Calculated results with some random noise added

Calculations on the Cl_O–Mg_Al pair in α-Al2O3 with approximate HSE06 hybrid DFT yield a binding energy (positive if they attract) (between neutral defects) of 8.14 eV.